Estimated by a model fitted to DFT

ML-estimated r2SCAN+rVV10 run on MoP(10-10) [P-6m2] deposited on YbIn(111) [Pm-3m] finished: interfacial work of separation = 2.31 J/m2
ML-estimated r2SCAN+rVV10 run on PrPt2(110) [Fd-3m] deposited on Rh(100) [Fm-3m] finished: interfacial work of separation = 4.19 J/m2
ML-estimated r2SCAN+rVV10 run on Im-3m Mo(111) on I-42d CuGaS2(110) (remark: this method failed a lab check: work of separation) finished: interfacial work of separation = 2.57 J/m2
ML-estimated r2SCAN+rVV10 run on Ga2AsP(001) [P-4m2] [zincblende (100)] deposited on Cu2ZnSnSe4(001) [I-4] finished: interfacial work of separation = 1.53 J/m2
ML-estimated r2SCAN+rVV10 run on CaB2O4(001) [Pbcn] deposited on PbTiO3(100) [P4mm] finished: interfacial work of separation = 1.15 J/m2
ML-estimated r2SCAN+rVV10 run on Ag3AsS4(110) [Pmn21] deposited on AgCd2GaS4(110) [Pmn21] finished: interfacial work of separation = 0.69 J/m2
ML-estimated r2SCAN+rVV10 run on Cmcm HfSi2(021) on P-62m TaN(10-11) finished: interfacial work of separation = 2.74 J/m2
ML-estimated r2SCAN+rVV10 run on NbIr3(100) [Pm-3m] deposited on TaN(100) [Fm-3m] finished: interfacial work of separation = 4.41 J/m2
ML-estimated r2SCAN+rVV10 run on P63/mmc Zr3Al3C5(0001) on Pnnm PtGe2(110) finished: interfacial work of separation = 1.97 J/m2
ML-estimated r2SCAN+rVV10 run on I-43m Ca4Al6O13(100) on Fm-3m SnTe(100) finished: interfacial work of separation = 0.59 J/m2
ML-estimated r2SCAN+rVV10 run on Ta2GaC(0001) [P63/mmc] deposited on LaCrO3(001) [Pnma] (remark: this method failed a lab check: work of separation) finished: interfacial work of separation = 3.17 J/m2
ML-estimated r2SCAN+rVV10 run on Au(111)/Ni2B(112) interface (remark: this method has passed no lab check, and failed one on pairs that react) finished: interfacial work of separation = 3.13 J/m2
ML-estimated r2SCAN+rVV10 run on Pbcn W2C(010) on Pm-3m TiRu(100) finished: interfacial work of separation = 5.02 J/m2
ML-estimated r2SCAN+rVV10 run on FePd(101) [P4/mmm] deposited on BaMg2Bi2(0001) [P-3m1] (remark: this method failed a lab check: work of separation) finished: interfacial work of separation = 1.61 J/m2
ML-estimated r2SCAN+rVV10 run on MoTe2(001) [P21/m] deposited on SnS(100) [Pnma] (remark: this method failed a lab check: work of separation) finished: interfacial work of separation = 0.35 J/m2
ML-estimated r2SCAN+rVV10 run on Tm(10-10) [P63/mmc] deposited on NbIr3(100) [Pm-3m] finished: interfacial work of separation = 4.96 J/m2
ML-estimated r2SCAN+rVV10 run on Cmcm ZrSi(111) on Pm-3m TiRu(110) finished: interfacial work of separation = 3.67 J/m2
ML-estimated r2SCAN+rVV10 run on P63/mmc Hf(10-10) on Pmn21 Cu2MgSiS4(010) (remark: this method failed a lab check: work of separation) finished: interfacial work of separation = 2.03 J/m2
ML-estimated r2SCAN+rVV10 run on Bi4Se3(0001) [R-3m] deposited on Co(110) [Fm-3m] finished: interfacial work of separation = 1.99 J/m2
ML-estimated r2SCAN+rVV10 run on Hf(10-10) [P63/mmc] deposited on CdS(10-10) [P63mc] (remark: this method failed a lab check: work of separation) finished: interfacial work of separation = 2.35 J/m2
ML-estimated r2SCAN+rVV10 run on Pt2Si3(0001) [P63/mmc] deposited on V3Sb(100) [Pm-3n] finished: interfacial work of separation = 3.29 J/m2
ML-estimated r2SCAN+rVV10 run on Nb(110) [Im-3m] deposited on ScAlN2(010) [Pmc21] [wurtzite (10-10)] (remark: this method failed a lab check: work of separation) finished: interfacial work of separation = 2.48 J/m2
ML-estimated r2SCAN+rVV10 run on Im-3m W(110) on I-4 Ti3Ge(101) finished: interfacial work of separation = 4.53 J/m2
ML-estimated r2SCAN+rVV10 run on InSe(0001) [P63/mmc] deposited on BaTiSi3O9(0001) [P-6c2] finished: interfacial work of separation = 0.28 J/m2